Neural-network predictions for real and hypothetical materials

| Compound | Symmetry | Theory | Cohesive energy including spin-orbit coupling [eV/atom] |
|---|---|---|---|
| Ga1 In2 Ni15 Sb3 | R3m | ML-r2SCAN | 4.10 |
| In1 S1 Sc2 Te2 | R3m | ML-r2SCAN | 4.18 |
| Pd1 Se3 Y4 | Cmmm | ML-r2SCAN | 5.22 |
| MnNi7Sn2 | I4/mmm | ML-r2SCAN | 4.17 |
| Au2 P1 Zn2 | I4/mmm | ML-r2SCAN | 2.82 |
| Ba1 Pt1 Zn6 | P4/mmm | ML-r2SCAN | 2.28 |
| La3BiTe6 | P2/m | ML-r2SCAN+rVV10 | 4.17 |
| Ba2 Bi1 Ir1 O6 | I4mm | ML-r2SCAN | 4.76 |
| Al1 Au1 Mg2 S4 | I-42m | ML-r2SCAN | 3.96 |
| Cu1 F2 Mg1 O1 | P2/m | ML-r2SCAN | 4.48 |
| Mg1 Zn3 Zr4 | P4/mmm | ML-r2SCAN | 3.76 |
| C<sub>10</sub>H<sub>12</sub>IN<sub>5</sub>O<sub>3</sub> | P2<sub>1</sub> | ML-r2SCAN+rVV10 | 4.63 |
| Ag5 Cd3 F30 Rh5 Zn2 | P-31c | ML-r2SCAN | 3.50 |
| Ca4 Ta1 V3 | Pmmm | ML-r2SCAN | 3.52 |
| Ag4 Mg1 Sc7 Sn4 | Amm2 | ML-r2SCAN | 3.83 |
| Bi5 La8 Sn1 | I-4 | ML-r2SCAN+rVV10 | 4.44 |
| Mg3Sc6GaIr2Rh12 | R-3m | ML-r2SCAN | 5.32 |
| MgMn4Ru5 | P4/mmm | ML-r2SCAN | 4.57 |
| Bi1 Sb1 Sr1 | P2<sub>1</sub>/m | ML-r2SCAN+rVV10 | 3.00 |
| Ag3 Ga1 Sr2 | Pmm2 | ML-r2SCAN | 2.87 |
| Cd2 Cs3 K1 Sn2 | Pm | ML-r2SCAN | 1.73 |
| Ca1 Rh4 Sn2 Y1 | P-6m2 | ML-r2SCAN | 4.79 |
| Hf1 Ni4 P5 Zr1 | I-4m2 | ML-r2SCAN | 5.14 |
| Be2 Hg1 S3 | P-1 | ML-r2SCAN+rVV10 | 3.72 |